Rough figures, taken from calculations and perturbed at random

Crystal & System & Functional & Complex binding energy (N$_\text{O}$ (q = -1) + Cu$_\text{i}$ (q = +2) → (N$_\text{O}$-Cu$_\text{i}$) (q = +1), positive means attraction) [eV] \\
\hline
baddeleyite-type hafnium dioxide & Cu-N pair (Cu$_\text{i}$–N$_\text{O}$) & approximate DFT-HSE06 & 0.7 \\